A fitted model's guesses.

Calculations on TaS2/ZrNCl monolayer with ML-r2SCAN+rVV10 with HSE06 band edges (remark: this method failed a lab check) yield a Schottky barrier Φn of 1.51 eV.

With ML-r2SCAN+rVV10 with HSE06 band edges, we obtain for monolayer GeSe on TaC(100) (remark: this method failed a lab check) a Schottky barrier Φn of 0.44 eV.

Calculations on monolayer PbI2 on Au(111) with ML-r2SCAN+rVV10 with HSE06 band edges (remark: this method failed a lab check) yield a Schottky barrier Φn of 0.28 eV.

With ML-r2SCAN+rVV10 with HSE06 band edges, we obtain for graphite/SnO monolayer (remark: this method failed a lab check) a Schottky barrier Φn of 2.38 eV.